ML estimates for real and hypothetical materials (not simulated directly)

We ran ML-r²SCAN on silver indium diphosphate (C2, monoclinic) and found that its bulk-to-shear modulus ratio is 2.87.
When Fe₅SnGeAs₂Ir₅ (P6̄m2, hexagonal) is calculated with ML-r²SCAN, the bulk-to-shear modulus ratio is 3.07.
When La₂Rh₂Ag₃ (C2/m, monoclinic) is calculated with ML-r²SCAN, the bulk-to-shear modulus ratio is 3.51.
We ran ML-r²SCAN on Ga₂ScTiAs₄ (I4̄2m, tetragonal) and found that its bulk-to-shear modulus ratio is 3.76.
When ScBa₅In₂ (Amm2, orthorhombic) is calculated with ML-r²SCAN, the bulk-to-shear modulus ratio is 1.85.
When ScCr₃Pt₉ (C2/m, monoclinic) is calculated with ML-r²SCAN, the bulk-to-shear modulus ratio is 2.33.
When Rb₃Cu₃As₂ (R3̄m, rhombohedral) is calculated with ML-r²SCAN, the bulk-to-shear modulus ratio is 2.42.
When Pd₃S (Cmcm, orthorhombic) is calculated with ML-r²SCAN, the bulk-to-shear modulus ratio is 3.47.
We ran ML-r²SCAN on TaVRu2 (P4/mmm) and found that its bulk-to-shear modulus ratio is 2.73.
When Li₇Pt₂Bi₃ (P3̄m1, trigonal) is calculated with ML-r²SCAN, the bulk-to-shear modulus ratio is 2.26.
We ran ML-r²SCAN on Zr₂Ta₃Rh (P6₃/mmc, hexagonal) and found that its bulk-to-shear modulus ratio is 2.39.
When SrIr₂Ga₂ (Fddd, orthorhombic) is calculated with ML-r²SCAN, the bulk-to-shear modulus ratio is 2.67.
When S₇Ni (Fm3̄m, cubic) is calculated with ML-r²SCAN, the bulk-to-shear modulus ratio is 1.84.
We ran ML-r²SCAN on Ca₂Ir₄Ga₃Sn (P4̄m2, tetragonal) and found that its bulk-to-shear modulus ratio is 4.09.
We ran ML-r²SCAN+rVV10 on InSnSe₃ (P3̄1m, trigonal) and found that its bulk-to-shear modulus ratio is 2.15.
When Pr₂Co₃Ge₅ (Ibam, orthorhombic) is calculated with ML-r²SCAN, the bulk-to-shear modulus ratio is 1.88.
We ran ML-r²SCAN+rVV10 on Ba₂TmAlTe₅ (Cc, monoclinic) and found that its bulk-to-shear modulus ratio is 1.84.
When Ti₄PtAlC₂ (P6̄m2, hexagonal) is calculated with ML-r²SCAN, the bulk-to-shear modulus ratio is 1.71.
When ScZrCoRu (F4̄3m, cubic) is calculated with ML-r²SCAN, the bulk-to-shear modulus ratio is 1.93.
We ran ML-r²SCAN on Ti₂CoRhCu₂Mg₂ (P4/mmm, tetragonal) and found that its bulk-to-shear modulus ratio is 2.04.
When WNiGa₂ (Pmmn, orthorhombic) is calculated with ML-r²SCAN, the bulk-to-shear modulus ratio is 2.22.
When AgCd₂InS₄ (I4̄2m, tetragonal) is calculated with ML-r²SCAN+rVV10, the bulk-to-shear modulus ratio is 4.07.
When Gd₆Tl₂NF (Fm3̄m, cubic) is calculated with ML-r²SCAN+rVV10, the bulk-to-shear modulus ratio is 1.65.
When PdIr₂Bi₂ (R3m, rhombohedral) is calculated with ML-r²SCAN, the bulk-to-shear modulus ratio is 4.27.
When Nd3YSb4 (Cmmm) is calculated with ML-r²SCAN+rVV10, the bulk-to-shear modulus ratio is 1.65.
We ran ML-r²SCAN+rVV10 on Hf₂Te₂Pb₈Se₇S₃ (P1̄, triclinic) and found that its bulk-to-shear modulus ratio is 1.85.
When Sr2As2O7 (C2/m) is calculated with ML-r²SCAN, the bulk-to-shear modulus ratio is 2.78.
When Sr₂NiSi₃ (Fmmm, orthorhombic) is calculated with ML-r²SCAN, the bulk-to-shear modulus ratio is 1.42.
We ran ML-r²SCAN on Ca₂ZrO₄ (Pbam, orthorhombic) and found that its bulk-to-shear modulus ratio is 1.80.
When VWIn₂ (P4/mmm, tetragonal) is calculated with ML-r²SCAN, the bulk-to-shear modulus ratio is 1.98.
When Al8Fe3Cu3 (P-3c1) is calculated with ML-r²SCAN, the bulk-to-shear modulus ratio is 1.56.
We ran ML-r²SCAN on YSc₂Ag₁₃Pd₁₂ (I4̄m2, tetragonal) and found that its bulk-to-shear modulus ratio is 3.07.